Estimates, from a fitted model

Each compound, then its ML-estimated elastic stiffness c_12 [gigapascals]
Mn5O2: 78
GaAsP2: 47.4
KCa2ICl4: 11.6
Al2Ga3Ni2: 66
NaSb3As3F25: 9.5
KNaSeO4: 22.0
Co2.68V10.32: 135
CrPd: 93